Learned estimates of DFT results for known or invented materials (not calculations):

[ML-r2SCAN+rVV10] cubic Al (111) deposited on tetragonal SnO2 (100) (remark: this method failed a lab check): ideal work of separation (W_sep) = 2.65 J/m²
[ML-r2SCAN+rVV10] Pnma SrY2O4(001) on P63/mmc Na3P(10-10), fit 2 (remark: this method failed a lab check): ideal work of separation (W_sep) = 0.65 J/m²